germanium carbide (GeC) (R3m), aluminum-on-germanium substitution (Al_{Ge})
functional: ML-hybrid DFT (HSE06)
remark: further charges may be stable
trap level Et − Ev (0/−): 0.25 eV

BeGa2SiAs4 (I-42m), Y on Be's site
functional: ML-hybrid DFT (HSE06)
remark: further charges may be stable
trap level Et − Ev (0/−): 1.66 eV

double perovskite Ba2ZnMoO6, potassium-on-barium substitution (K_{Ba})
functional: ML-DD-RSH-CAM
remark: further charges may be stable
trap level Et − Ev (0/−): 1.47 eV

LaMg3Bi3 (R-3), cobalt-on-magnesium substitution (Co_{Mg})
functional: ML-DD-RSH-CAM
remark: further charges may be stable
trap level Et − Ev (0/−): 0.63 eV

Nb3SBr7 (P3m1), selenium-on-bromine substitution (Se_{Br})
functional: ML-r2SCAN+rVV10 with HSE06 band edges
remark: further charges may be stable
trap level Et − Ev (0/−): 0.98 eV

C6H4N2S3 (Cc), vacancy on the sulfur sublattice (V_{S})
functional: ML-hybrid DFT (HSE06)
remark: further charges may be stable
trap level Et − Ev (0/−): 2.73 eV

LiZn2AlS4 (Pmn21), nitrogen-on-sulfur substitution (N_{S})
functional: ML-r2SCAN with HSE06 band edges
remark: further charges may be stable
trap level Et − Ev (0/−): 0.97 eV

Er2WO6 (P212121), yttrium-on-erbium substitution (Y_{Er})
functional: ML-r2SCAN with HSE06 band edges
remark: further charges may be stable; 4f levels left out
trap level Et − Ev (0/−): 4.70 eV

Ag2B2SeS3 (C2), sulfur-on-boron antisite defect (S_{B})
functional: ML-hybrid DFT (HSE06)
remark: further charges may be stable
trap level Et − Ev (0/−): 0.95 eV

AgBGeS4 (I-4), Ag vacancy
functional: ML-hybrid DFT (HSE06)
remark: further charges may be stable
trap level Et − Ev (0/−): 0.28 eV

Sr2AlGeP (P21/m), nickel-on-germanium substitution (Ni_{Ge})
functional: ML-r2SCAN+rVV10 with HSE06 band edges
remark: further charges may be stable
trap level Et − Ev (0/−): 0.40 eV

SiS2 (P-3m1), S vacancy
functional: ML-DD-RSH-CAM
remark: further charges may be stable
trap level Et − Ev (0/−): 2.29 eV